Rough figures, taken from calculations and perturbed at random

silicon, complex of an extra Cu atom between lattice sites and Al occupying one Si site at nearest-neighbour separation
functional: approximate HSE06
fixed-charge binding energy (q = 0): 0.53 eV

bixbyite Y2O3, Mg_i [+2]
functional: approximate r2SCAN
migration barrier (in all three dimensions): 1.03 eV

α-quartz SiO2 [P3221], nearest-neighbor pair of a S_O substitution and phosphorus at a silicon site
functional: approximate HSE06
thermodynamic +1/-1 level above the valence band: 5.24 eV

rock-salt MgO, F_O-Sc_Mg complex
functional: approximate HSE06
+1/0 thermodynamic level (from VBM): 6.73 eV

monoclinic HfO2 [P21/c], nearest-neighbor pair of a Sc atom occupying a Hf site and Ba substituting for Hf
functional: approximate HSE06
binding energy (Fermi level at mid-gap): -0.1 eV

hafnon, HfSiO4, Al_Si-Ti_Hf pair
functional: approximate HSE06
association energy for Al_Si(+1) + Ti_Hf(0) → Al_Si–Ti_Hf(+1): 0.35 eV

4H-SiC [P63mc], O interstitial with Be on the Si sublattice as its nearest neighbour
functional: approximate HSE06
remark: Be_Si–O_i can rearrange into a lower defect
charge-neutral pair binding energy: 2.75 eV

β-Si3N4, nearest-neighbor pair of a silicon atom occupying a nitrogen site and phosphorus replacing a silicon atom
functional: approximate HSE06
remark: some electrons of P_Si–Si_N(-3) may be the host's own; some electrons of P_Si–Si_N(-4) may be the host's own; P_Si–Si_N(-4) may not be converged; P_Si–Si_N can rearrange into a lower defect; the host may rearrange around P_Si–Si_N(-4)
(-3/-4) level measured from the valence band maximum: 5.23 eV

Ga2O3, mobile interstitial Ta in charge state +3, β-phase
functional: approximate r2SCAN
remark: In r2SCAN a form with the displaced host atom further from the guest, or the host further rearranged, lies up to 0.5 eV below the lowest compact form
rate-limiting migration barrier (along [0 0 1]): 1.37 eV

BN [F-43m], Si_B substitutional defect and Si substituting for B on neighbouring sites
functional: approximate HSE06
complex binding energy for total charge +1: 0.98 eV

HfZrO4 [Pc], Mg on the Hf site, an ordered alloy
functional: approximate HSE06
remark: the host may rearrange around Mg_Hf(+1); a lower state of Mg_Hf(+1) may be missing; the host may rearrange around Mg_Hf(0)
+1/0 thermodynamic level (from VBM): 0.86 eV

theta-Al2O3 [C2/m], O vacancy
functional: approximate HSE06
location of ε(0/-1) above the valence band edge: 7.18 eV

wurtzite GaN [P63mc], N_i-N_i complex
functional: approximate HSE06
remark: at or just beyond a band edge in HSE06
transition level above valence band (0/-1): 3.25 eV

w-AlN, first-neighbour pair formed by B occupying one Al site and a single N interstitial
functional: approximate HSE06
distance of the 0/-1 level below the conduction band: 3.24 eV

diamond-cubic Ge, In on Ge's site next to In on Ge's site
functional: approximate HSE06
-1/-2 level, VBM-referenced: 0.81 eV

bixbyite In2O3, mobile interstitial Ru with charge +4, unpaired electrons: 2
functional: approximate HSE06
remark: The lowest form's or the saddle's largest moves, in the smaller cell and then in HSE06, add up to over 0.8 Å, so HSE06's value is less sure
migration energy (in all three dimensions): 2.08 eV

CaF2 [Fm-3m], Na_Ca-Na_Ca pair
functional: approximate HSE06
fixed-charge binding energy (q = -1): 0.16 eV

diamond, nearest-neighbour configuration of an interstitial C atom and substitutional Al on the C site
functional: approximate HSE06
binding energy (positive if they attract) (Al_C(-1) + C_i(0) → Al_C–C_i(-1)): 1.48 eV

zinc-blende ZnS, Se on S moving with a neighbouring V_S in charge state 0
functional: approximate r2SCAN
remark: The r2SCAN search in 64 sites also met a path whose top is at only about 2.9 eV; The lowest form's or the saddle's largest moves, in the smaller cell and then in HSE06, add up to over 0.8 Å, so HSE06's value is less sure
migration enthalpy (in all three dimensions): 3.41 eV

hexagonal La2O3 [P-3m1], F_O substitution next to a Sr atom occupying a La site
functional: approximate HSE06
fixed-charge binding energy for F_O(+1) + Sr_La(0) → F_O–Sr_La(+1): 0.06 eV

ZnSe [F-43m], boron migration by the interstitial mechanism, zinc-blende, charge +1
functional: approximate r2SCAN
kinetic barrier to long-range diffusion (in all three dimensions): 0.72 eV

cubic GaP, S_P-S_P complex
functional: approximate HSE06
remark: the host may rearrange around S_P–S_P(0)
binding energy (positive if they attract) (S_P(+1) + S_P(+1) + 2 e⁻ → S_P–S_P(0)): 0.59 eV

monoclinic ZrO2, Ti replacing a Zr atom beside N at an O site
functional: approximate HSE06
remark: N_O–Ti_Zr(+7) may not be converged; N_O–Ti_Zr(+5) may not be converged
location of ε(+7/+5) above the valence band edge: 0.34 eV

W [Im-3m], germanium migration by the vacancy mechanism, bcc, on W's site, paired with a vacancy of W
functional: approximate r2SCAN
migration enthalpy (in all three dimensions): 2.83 eV

SrTiO3 [I4/mcm], interstitial Cl diffusion, tetragonal, charge +1
functional: approximate HSE06
energy barrier for diffusion (excluding formation) (in all three dimensions): 1.63 eV

2H-MoS2, complex of a vacant S site and a H_i interstitial
functional: approximate HSE06
energy gain upon v_S(-1) + H_i(+1) → v_S–H_i(0): 2.26 eV

wurtzite BeO [P63mc], B replacing a Be atom paired with a H_i interstitial
functional: approximate HSE06
binding energy (positive if they attract) (B_Be(+1) + H_i(+1) → B_Be–H_i(+2)): -0.31 eV

InGaAs2 [P-4m2], Sn atom at an interstitial site in charge state +2, ordered zinc-blende
functional: approximate HSE06
remark: In r2SCAN a form with the displaced host atom further from the guest, or the host further rearranged, lies up to 0.1 eV below the lowest compact form
migration barrier (within the (0 0 1) plane): 0.64 eV

bixbyite Sc2O3, Zr_Sc-V_O pair
functional: approximate HSE06
remark: at or just beyond a band edge in HSE06
distance of the -2/-3 level below the conduction band: -0.59 eV

hexagonal GeO2, interstitial hydrogen beside fluorine replacing an oxygen atom
functional: approximate HSE06
binding energy (positive if they attract) (F_O(+1) + H_i(+1) → F_O–H_i(+2)): -0.66 eV

ZnO, Br interstitial, q = +1, wurtzite
functional: approximate HSE06
remark: In r2SCAN a form with the displaced host atom further from the guest, or the host further rearranged, lies up to 0.2 eV below the lowest compact form
activation energy for migration (within the (0 0 1) plane): 0.69 eV

rutile TiO2, interstitially diffusing Zn in the +2 charge state
functional: approximate r2SCAN
migration barrier (along [0 0 1]): 0.33 eV